Approximate values from a learned model for materials that may not exist (not simulated directly)

CoLa₂Te (space group R3̄m), neutral point defect V_La, in the lanthanum-rich limit | ML-r2SCAN+rVV10 | formation energy: 3.17 eV